Machine-learning estimates, not calculations

rhombohedral LaAlO3 (R-3c), In on La's site next to Sn on Al's site by ML-estimated HSE06 -> E_b (positive if bound) for Fermi energy at mid-gap 0.16 eV
cubic diamond (carbon), V_{C}-F_{C} complex by ML-predicted HSE06 -> E_b (positive if bound) for F_{C}[-] + V_{C}[-] ⇌ (F_{C}–V_{C})[2-] 3.97 eV
cubic scandium sesquioxide, Li_{Sc}-C_{Sc} complex by ML-estimated HSE06 -> E_b (positive if bound) for neutral defects 4.86 eV
hafnium zirconate (Pc), V_{O}-Sc_{Zr} complex, an ordered alloy by estimated HSE06 -> E_b (positive if bound) for Sc_{Zr}[-] + V_{O}[+] ⇌ (Sc_{Zr}–V_{O})[0] 0.43 eV
bixbyite diindium trioxide, Cr_{i}-Ca_{In} complex by estimated HSE06 -> E_b (positive if bound) for Fermi energy at the conduction band edge 0.77 eV
boron nitride (F-43m), Mn_{i}-Li_{B} complex by estimated HSE06 -> E_b (positive if bound) for Li_{B}[2-] + Mn_{i}[+] ⇌ (Li_{B}–Mn_{i})[-] 2.72 eV
MgO (Fm-3m), C on O's site next to Li on Mg's site by ML-predicted HSE06 -> E_b (positive if bound) for C_{O}[+] + Li_{Mg}[-] ⇌ (C_{O}–Li_{Mg})[0] 1.02 eV
monoclinic HfO2 (P21/c), C on Hf's site next to Si on Hf's site by ML-HSE06 -> E_b (positive if bound) for neutral defects 1.17 eV
monoclinic ZrO2 (P21/c), In on Zr's site next to interstitial Li by ML-estimated HSE06 -> E_b (positive if bound) for Fermi energy at mid-gap 0.47 eV
alpha-aluminum(III) oxide (R-3c), Cu_{i}-C_{O} complex by ML-predicted HSE06 -> E_b (positive if bound) for C_{O}[4+] + Cu_{i}[3+] ⇌ (C_{O}–Cu_{i})[7+] -2.71 eV
zincite (zinc monoxide), Zn_{i}-Sn_{Zn} complex by estimated HSE06 -> E_b (positive if bound) for neutral defects 0.05 eV
diamond-cubic Ge (Fd-3m), Ag on Ge's site next to Te on Ge's site by surrogate HSE06 -> E_b (positive if bound) for Ag_{Ge}[2-] + Te_{Ge}[2+] ⇌ (Ag_{Ge}–Te_{Ge})[0] 1.6 eV
zinc-blende gallium monoarsenide, vanadium interstitial neighboring antisite Ga on the As sublattice by ML-HSE06 -> E_b (positive if bound) for Ga_{As}[2-] + vanadium_{i}[+] ⇌ (Ga_{As}–vanadium_{i})[-] 1.3 eV
zinc-blende SiGe, O_{i}-S_{Si} complex, an ordered alloy by ML-HSE06 -> E_b (positive if bound) for Fermi energy at the valence band edge 0.27 eV
beta-Si3N4 (P63/m), Na on Si's site next to Y on Si's site by estimated HSE06 -> E_b (positive if bound) for Na_{Si}[2-] + Y_{Si}[-] ⇌ (Na_{Si}–Y_{Si})[3-] -0.35 eV
diamond cubic elemental silicon, Ga_{Si}-Al_{Si} complex by surrogate HSE06 -> E_b (positive if bound) for Al_{Si}[-] + Ga_{Si}[-] + h⁺ ⇌ (Al_{Si}–Ga_{Si})[-] 0.19 eV